Surrogate-model predictions

alpha-quartz SiO2 (P3221), interstitial K next to interstitial O by estimated HSE06 (remark: shallow levels aren't counted) -> transition level ε(0/-) measured down from the CBM 4.53 eV
Si2N2O (Cmc2_1), defect pair of a Li dopant on a Si site and a vacant Si site by ML-predicted HSE06 (remark: shallow levels aren't counted) -> transition level ε(0/-) measured down from the CBM 4.77 eV
zinc-blende Si0.5Ge0.5, defect pair of a vacant Si site and an interstitial Li atom, ordered alloy by surrogate HSE06 (remark: shallow levels aren't counted) -> transition level ε(+/0) measured down from the CBM 1.08 eV
C (Fd-3m), defect pair of Al at a substitutional site and an interstitial Co atom by ML-HSE06 (remark: shallow levels aren't counted) -> transition level ε(0/-) measured down from the CBM 0.26 eV
β-Si3N4 (P63/m), C on N's site next to C on Si's site by ML-HSE06 (remark: shallow levels aren't counted) -> transition level ε(-/3-) measured down from the CBM 0.86 eV
rutile GeO2, defect pair of a Be dopant on a Ge site and a Hf dopant on a Ge site by estimated HSE06 (remark: shallow levels aren't counted) -> transition level ε(-/2-) measured down from the CBM 2.36 eV
monoclinic HfO2 (P21/c), Se on O's site next to interstitial N by ML-predicted HSE06 (remark: shallow levels aren't counted) -> transition level ε(3+/2+) measured down from the CBM 3.96 eV
zinc-blende GaP (F-43m), F on P's site next to Sb on Ga's site by estimated HSE06 (remark: shallow levels aren't counted) -> transition level ε(2+/0) measured down from the CBM 1.27 eV
4H-SiC, defect pair of a W dopant on a C site and an interstitial Cr atom by ML-estimated HSE06 (remark: shallow levels aren't counted) -> transition level ε(3+/2+) measured down from the CBM 2.35 eV
rutile SnO2, defect pair of a Li dopant on a Sn site and a N dopant on an O site by ML-estimated HSE06 (remark: shallow levels aren't counted) -> transition level ε(4+/2+) measured down from the CBM 1.85 eV
beta-Ga2O3 (C2/m), defect pair of an I dopant on an O site and an interstitial Fe atom by ML-estimated HSE06 (remark: shallow levels aren't counted) -> transition level ε(3+/2+) measured down from the CBM 2.44 eV
cubic Sc2O3 (Ia-3), C on O's site next to Mn on Sc's site by estimated HSE06 (remark: shallow levels aren't counted) -> transition level ε(3-/4-) measured down from the CBM 0.12 eV